Hf$_2$Mn$_4$Al$_3$VSn$_3$Ge$_2$ (C2/c) | ML-r2SCAN | Drude plasma energy (maximum over directions): 2.75 eV